According to ML-r²SCAN+rVV10 with HSE06 band edges, the cubic SrZrO3(100)/α-B6O(10-11) heterojunction, coincidence cell 2 has a valence offset (film less substrate) of -1.5 eV. At the ML-r²SCAN+rVV10 with HSE06 band edges level, Pnma SrSnO3(001) on I-42d CdSnP2(100) shows a valence offset (film less substrate) of -2.7 eV. According to ML-r²SCAN+rVV10 with HSE06 band edges, the orthorhombic CaZrO3(010)/orthorhombic La3TaO7(100) heterojunction has a valence offset (film less substrate) of -0.3 eV. According to ML-r²SCAN+rVV10 with HSE06 band edges, Pnma SrCO3(101) on I4/mcm BaTe2(100) has a valence offset (film less substrate) of -3.5 eV. At the ML-r²SCAN+rVV10 with HSE06 band edges level, the cubic Cu3NbSe4(110)/zircon-type HfSiO4(101) heterojunction shows a valence offset (film less substrate) of 2.4 eV. At the ML-r²SCAN+rVV10 with HSE06 band edges level, the fluorite-type HgF2(100)/cubic ZnSe(110) heterojunction shows a valence offset (film less substrate) of -1.9 eV. According to ML-r²SCAN+rVV10 with HSE06 band edges, the monoclinic Ag2SiS3(001)/tetragonal CuGaSe2(110) heterojunction, coincidence cell 2 has a valence offset (film less substrate) of -0.8 eV. According to ML-r²SCAN+rVV10 with HSE06 band edges, the cubic SrF2(110)/hexagonal MoSe2(0001) heterojunction, coincidence cell 2 has a valence offset (film less substrate) of -3.5 eV. According to ML-r²SCAN+rVV10 with HSE06 band edges, the tetragonal CaO2(001)/rhombohedral InSe(0001) heterojunction, coincidence cell 2 has a valence offset (film less substrate) of -0.7 eV. At the ML-r²SCAN+rVV10 with HSE06 band edges level, I4/mmm Ba2PbO4(001) on F-43m SiGe(110) shows a valence offset (film less substrate) of -2.2 eV. According to ML-r²SCAN+rVV10 with HSE06 band edges, the monoclinic ZrSe3(001)/orthorhombic InI(010) heterojunction has a valence offset (film less substrate) of -0.8 eV. At the ML-r²SCAN+rVV10 with HSE06 band edges level, the chalcopyrite AgInTe2(001)/rhombohedral RbHoSe2(10-14) heterojunction (remark: 4f levels left out) shows a valence offset (film less substrate) of 0.3 eV.